# Learned estimates of DFT results for real and hypothetical materials (not simulated directly)

We ran ML-DFT-r2SCAN on NbNi$_4$Ge$_3$ (Cm, No. 8) and found that its reflectance (λ = 450 nm) is 48.6 %.